Predictions of a model fitted to DFT for real and hypothetical materials (not first-principles results):

crystal, space group, case, method, remark, result
Sn2Mg, Fddd, -, ML-PBEsol+SOC, -, bulk resistivity at room temperature 20.8 uOhm cm
LaSc5Se4, C2/m, -, ML-r2SCAN, -, r2SCAN plasma frequency 2.36 eV
(11-22) AlAuSi surface, P3212, -, ML-r2SCAN, -, work function Φ 4.55 eV
CrHg15Cu32O64, I-4, -, ML-HSE06, -, predicted bandgap 0.63 eV
a-B0.8Ta0.2O1.7 on top of Ge7Sn, -, -, ML-r2SCAN with hybrid band edges, a learned potential made the glass; this method failed a lab check, conduction band discontinuity (B0.8Ta0.2O1.7 relative to Ge7Sn) 3.01 eV
(10-11) Sn3LiGeSe4Cl3 surface, P63, -, ML-r2SCAN, -, ionization potential 5.70 eV
L21 Co2FeAl(100)/cubic niobium-germanium(100), -, -, ML-r2SCAN+rVV10, this method failed a lab check, work of separation W_sep 5.02 J/m2
SnSe2, P-3m1, (0001) surface, ML-RPBE, -, adsorption energy of atomic nitrogen at the GGA-RPBE level 2.47 eV